Estimates for ideal, clean interfaces

crystal, theory, remark, ideal work of separation (W_sep) [J/m2]
tetragonal Zr3Te(110) on hexagonal tungsten diselenide (0001), ML-estimated r²SCAN+rVV10, this method failed a lab check: work of separation, 1.55
tetragonal VNi3(112) on orthorhombic disilicon dinitride oxide (010), ML-estimated r²SCAN+rVV10, this method failed a lab check: work of separation, 3.02
cubic lanthanum antimonide (100) on rhombohedral cadmium chloride (0001), ML-estimated r²SCAN+rVV10, this method failed a lab check: work of separation, 0.24
MgCu2-type NdPt2(110) on tetragonal AlInP2(112) [zincblende (110)], ML-estimated r²SCAN+rVV10, this method failed a lab check: work of separation, 2.24